# Machine-learning estimates for known or invented materials (not calculations)

We ran ML-r2SCAN meta-GGA on a (202̄1)-oriented Mn₂B₅ surface (P6₃/mmc) and found that its surface energy per unit area is 2.94 J/m2.